* NaLiMg2Ga(PO4)3 (Iba2, No. 45): ML-HSE06 predicted least direct gap 6.55 eV
* ScZnAlSn (Pmmm, No. 47): ML-r2SCAN Debye temperature 357 K
* CsRbGdLuO4 (P2/m, No. 10): ML-r2SCAN+rVV10 distance to the next conduction band 0.46 eV
* Li2SbTe3 (C2/m, No. 12): ML-r2SCAN cohesive energy 2.63 eV/atom
* Ca8Zn4CoSiPt2 (Fm-3m, No. 225): ML-r2SCAN (remark: probably metallic, and in good metals electrons carry most of the heat) minimum lattice thermal conductivity 0.628 W/(m K)
* O14H18Br2I2N2 (P-1): ML-r2SCAN+rVV10 predicted least direct gap slope with log volume 0.55 eV
* SnV2Br6 (P-31c, No. 163): ML-r2SCAN+rVV10 shifted to the HSE06 gap refractive index at 589 nm (across c) 2.21
* Ca2Sn3Au (R-3m, No. 166): ML-r2SCAN longitudinal sound speed 3.47 km/s
* CdMg12N2H10Cl2 (P-1, No. 2): ML-r2SCAN+rVV10 universal anisotropy index 0.92
* Sc4MnPt5 (P4/mmm): ML-r2SCAN absorption of a small sphere in water (700 to 1350 nm) 5.01 μm²/μm³
* ScNi2NbO6 (P1): ML-r2SCAN+U largest spin moment within a sphere 1.69 μB
* RbCuPaSe3 (P4/mbm, No. 127): ML-r2SCAN+rVV10 largest spin moment within a sphere 0.96 μB